Surrogate-model predictions (not first-principles results).

CoNb$_2$(P$_2$O$_7$)$_3$ (space group P2$_1$/c, no. 14) by ML-r2SCAN+U shifted to the HSE06 gap -> limiting efficiency of a 0.5-micrometre-thick solar cell based on the direct absorption spectrum 3.3 %
PtP$_2$Se$_6$ (space group C2, no. 5) by ML-r2SCAN+rVV10 -> zero-point energy correction 36.8 meV per atom
NpSn$_3$Br$_6$ (space group C2/m, no. 12) by ML-r2SCAN+rVV10 -> net spin moment 0.197 μB/atom
AgBeAlTe3 (space group Cm) by ML-r2SCAN+rVV10 and r2SCAN -> 13 component of the elastic stiffness tensor in Voigt notation 37 GPa